Estimates from a network trained on simulations (not calculations):

Crystal, Symmetry, Theory, Electron band mass [m_0]
Rb4Ga6O12(WO6)(WO3)2, R-3c, ML-DFT (r2SCAN), 17
Na3Li(C2O4)2, "P1, triclinic", ML-r2SCAN+rVV10, 5
RbNaClF6, "P312, trigonal", ML-DFT (r2SCAN), 19
Li3TlZn4In4Cl24, "P1, triclinic", ML-r2SCAN+rVV10, 1.7
YInGa2S6, "R3, rhombohedral", ML-DFT (r2SCAN), 0.4
FrK2Au3Bi2, "R-3m, rhombohedral", ML-r2SCAN+rVV10, 0.21
CuInAl4S8, "R3m, rhombohedral", ML-DFT (r2SCAN), 0.4
Cs6Fe3I14, "P1, triclinic", ML-r2SCAN+U+rVV10, 18